| Compound | Symmetry | Theory | Plasma energy ħω_p [eV] |
|---|---|---|---|
| Pt₄Y₃La | R3̄m | ML-r2SCAN | 4.76 |
| Ta2Nb3Fe8W3 | C2 | ML-r2SCAN | 2.04 |
| AlAu₃Nb₁₂ | Pmmm | ML-r2SCAN | 2.68 |
| WPt₃Pd₃Sr | P31m | ML-r2SCAN | 3.55 |
| Y3ZnNi4Ge10Rh | F-43m | ML-r2SCAN | 3.29 |
| Ti6WSn | Amm2 | ML-r2SCAN | 1.98 |
| CoSbSe₄ | P2/m | ML-r2SCAN+rVV10 | 1.55 |
| AuPt₆Fe | P4/mmm | ML-r2SCAN | 5.67 |